# Values estimated by a neural network

With ML-r²SCAN+rVV10 with HSE06 band edges, we obtain for CaMg2Bi2(0001) covered by TiTc(100) (remark: this method failed a lab check) an electron barrier height of 0.4 eV.